Estimated by a model fitted to DFT

ML-estimated HSE06 run on o-HfO2 [Pca21], one Ca atom in place of a host Hf atom paired with the P_O substitutional defect at nearest-neighbour distance (remark: shallow levels aren't counted) finished: location of ε(+5/+3) above the valence band edge = 1.65 eV
surrogate r2SCAN run on SnO2 [P42/mnm], Sr interstitial carrying total charge +2, rutile finished: kinetic barrier to long-range diffusion = 0.77 eV
surrogate HSE06 run on anatase TiO2 [I41/amd], first-neighbour pair formed by Y at a site normally held by Ti and one Si atom in place of a host Ti atom finished: binding energy (positive if they attract) (Si_Ti(0) + Y_Ti(-1) → Si_Ti–Y_Ti(-1)) = 0.16 eV
ML-HSE06 run on InGaZnO4 [P2/m], Al on In's site next to Be on Zn's site, an ordered alloy (remark: shallow levels aren't counted) finished: +1/0 level relative to the VBM = 0.39 eV
surrogate HSE06 run on monoclinic ZrO2, Y in place of one Zr atom beside I in place of one O atom finished: binding energy (positive if they attract) (between neutral defects) = 4.85 eV
ML-HSE06 run on diamond cubic elemental silicon [Fd-3m], interstitial vanadium atom adjacent to a substitutional Ga impurity (remark: shallow levels aren't counted) finished: donor level (+/0) above Ev = 0.88 eV
surrogate HSE06 run on 4H-SiC [P63mc], Pd_Si-Cl_i complex finished: binding energy (positive if they attract) (Pd_Si(0) + Cl_i(+1) → Pd_Si–Cl_i(+1)) = 0.89 eV
estimated HSE06 run on α-quartz SiO2, interstitially diffusing Cr [+1] finished: long-range migration barrier = 0.43 eV